A fitted model's guesses for known or invented materials:

We ran ML-DFT-r2SCAN on the Ni(As) alloy at 400 K and found that its GB segregation free energy is -0.67 eV.
We ran ML-DFT-r2SCAN on As and Gd on each other's sites in GdAsO3 (Pnma) (charge: 0) and found that its energy cost of swapping two nearby atoms is 2.85 eV.
When Rh(111)/CaZrO<sub>3</sub>(001) is calculated with ML-r2SCAN+rVV10 with HSE06 band edges, the E<sub>c</sub> − E<sub>F</sub> at the interface is 2.27 eV.
When P4132 Nb3Al2C(100) on Pnma Sr3GeO(010) is calculated with ML-r2SCAN+rVV10 with HSE06 band edges (remark: this method failed a lab check), the E<sub>c</sub> − E<sub>F</sub> at the interface is 0.69 eV.
We ran ML-r2SCAN+rVV10 with HSE06 band edges on a Fe<sub>4</sub>N(100) (Pm-3m) contact to BaTe(100) (Fm-3m) (remark: this method failed a lab check) and found that its E<sub>c</sub> − E<sub>F</sub> at the interface is 0.26 eV.
We ran ML-DFT-r2SCAN on Ni<sub>85</sub>B<sub>10</sub>P<sub>5</sub> glass (remark: a learned potential made the glass) and found that its gravimetric density is 8.54 g/cc.
When AlGaN<sub>2</sub>(000-1) with a Zr<sub>2</sub>Si overlayer is calculated with ML-DFT-r2SCAN, the interfacial energy is -0.60 J/m2.
When LaYS<sub>2</sub>F<sub>2</sub> (P4mm) is calculated with ML-DFT-r2SCAN, the static k value is 16.4.
We ran ML-DFT-HSE06 on Sr<sub>2</sub>WSe<sub>5</sub> (P1) and found that its high-frequency dielectric constant is 8.2.
When amorphous Sb66Ti34 oxynitride with 40% N is calculated with ML-DFT-r2SCAN (remark: a learned potential made the glass), the formation energy is -1.43 eV atom⁻¹.
We ran ML-DFT-r2SCAN on the (110) surface plane of AcLaTa<sub>6</sub>Ti<sub>6</sub>N<sub>20</sub> (P-1) and found that its valence band maximum below the vacuum level is 5.10 eV.
We ran an ML model of the study of a defect (r2SCAN, against HSE06's band edges) on Ni at an interstitial site (Ni<sub>i</sub>) in BeCdGe<sub>2</sub>As<sub>4</sub> (I-4) (remark: further charges may be stable) and found that its ΔH<sub>f</sub> of the defect at E<sub>F</sub> = E<sub>VBM</sub> + E<sub>g</sub>/2 in its most favorable growth limit is 1.65 eV.
When amorphous Si63H37 at 2.630 g/cm³ is calculated with ML-r2SCAN+rVV10 (remark: a learned potential made the glass), the E is 132 GPa.
When a crystalline Hf<sub>3</sub>VN<sub>4</sub> gate on amorphous ZrO<sub>2</sub>, interfacial oxygen 4.5 nm⁻² is calculated with ML-DFT-r2SCAN (remark: a learned potential made the glass), the unrelaxed W<sub>ad</sub> is 5.41 J/m2.
When PtAu<sub>2</sub>In<sub>6</sub> (Immm) is calculated with ML-DFT-r2SCAN, the ΔH<sub>f</sub> is -0.38 eV atom⁻¹.
When 6H-SiC(0001) with an IrGe overlayer is calculated with ML-r2SCAN with HSE06 band edges (remark: this method failed a lab check), the E<sub>c</sub> − E<sub>F</sub> at the interface is 1.51 eV.